{"formula": "Ca-Cu-Ga compound CaCu2Ga", "sg": "P1, No. 1", "xc": "ML-r2SCAN meta-GGA", "ΔEf [eV per atom]": -0.3}
{"formula": "Nb4N5 deposited on Si(111), with P segregation", "xc": "ML-r2SCAN meta-GGA", "interface energy E_int [J m⁻²]": 1.1}
{"formula": "B-terminated ScB2(11−21) covered by Al(001)", "xc": "ML-r²SCAN+rVV10", "remark": "this method failed a lab check", "W_sep [J m⁻²]": 3.0}
{"formula": "Cu2Si(PO4)2(OH)2·4H2O", "sg": "P21/c", "xc": "ML-r2SCAN meta-GGA", "ΔEf [eV per atom]": -1.5}
{"formula": "a-As8Sb32Te60 (at.%)", "xc": "ML-r²SCAN+rVV10", "remark": "a learned potential made the glass", "mass per unit volume [g/cc]": 5.8}
{"formula": "BaBiP", "sg": "Cmcm", "xc": "ML-r²SCAN+rVV10", "modulus of rigidity [GPa]": 22}
{"formula": "Yb deposited on AlN(000-1)", "xc": "ML-r2SCAN meta-GGA", "interface energy E_int [J m⁻²]": 1.3}
{"formula": "Th6SbPN6", "sg": "R-3, No. 148", "xc": "ML-r2SCAN meta-GGA", "estimated bandgap [eV]": 0.6}
{"formula": "Ru(10-11) contact to single-layer SnS", "xc": "ML-r²SCAN+rVV10", "rigid work of separation [J m⁻²]": 3.2}
{"formula": "Bi2Te3 (2L)", "xc": "ML-r²SCAN+rVV10", "remark": "this method failed a lab check", "work of separation W_sep [J m⁻²]": 0.30}
{"formula": "Ba-Pd-In compound Ba2PdIn2", "sg": "C2/m, No. 12", "xc": "ML-r2SCAN meta-GGA", "bulk modulus B0 [GPa]": 30}
{"formula": "ZnO(10−10) covered by La(111)", "xc": "ML-r²SCAN+rVV10 with HSE06 band edges", "Schottky barrier height for electrons [eV]": -0.3}
{"formula": "Fe2Se3S", "sg": "Pm, No. 6", "xc": "ML-r2SCAN meta-GGA", "clamped-ion dielectric permittivity ε(∞)": 18}
{"formula": "Tc3NbC4", "sg": "Pm-3m", "xc": "ML-r2SCAN meta-GGA", "ΔEf [eV per atom]": 0.0}
{"formula": "β-Al0.25In0.5Ga1.25O3/β-AlIn0.25Ga0.75O3 on β-Al0.5Ga1.5O3(−201)", "xc": "an ML model of a dielectric-dependent hybrid+SOC", "remark": "this method failed a lab check", "valence band discontinuity ΔEv (positive if higher in β-Al0.25In0.5Ga1.25O3) [eV]": 0.5}
{"formula": "AlTi15O32", "sg": "Fmmm", "xc": "ML-r²SCAN+U", "ΔEf [eV per atom]": -3.3}